1. KSb3O4Cl2 (space group No. 38), temperature: 300: ML-r²SCAN isotopically pure average lattice thermal conductivity at 300 K (r2SCAN, BTE) 1.7 W m⁻¹ K⁻¹
2. Zn2SnSiAs4 (space group No. 1): ML-r²SCAN isotopically pure average lattice thermal conductivity at 300 K (r2SCAN, BTE) 15 W m⁻¹ K⁻¹
3. MgSeAs2 (space group No. 122), at a temperature of 300 K: ML-r²SCAN+rVV10 κL (isotopically pure) 5 W m⁻¹ K⁻¹
4. KYGeS4 (space group No. 4), at a temperature of 300 K: ML-r²SCAN+rVV10 κL (isotopically pure) 1.2 W m⁻¹ K⁻¹
5. C6H5N5 (space group P-1), temperature: 300: ML-r²SCAN isotopically pure average lattice thermal conductivity at 300 K (r2SCAN, BTE) 1.9 W m⁻¹ K⁻¹
6. PbVBr3 (space group No. 99), at a temperature of 300 K: ML-r²SCAN+U κL (isotopically pure) 1.3 W m⁻¹ K⁻¹
7. Sn2Ge2O7 (space group P-1), at 300 K: ML-r²SCAN κL (isotopically pure) 2.0 W m⁻¹ K⁻¹
8. Na2ScCrS4 (space group P2/m): ML-r²SCAN isotopically pure average lattice thermal conductivity at 300 K (r2SCAN, BTE) 5 W m⁻¹ K⁻¹